Machine-learning estimates, not calculations

Within estimated HSE06, a Mn_i interstitial paired with a Na atom at an interstitial site in zinc-blende GaAs [F-43m] is found to have a pair binding energy at total charge 0 of 0.17 eV.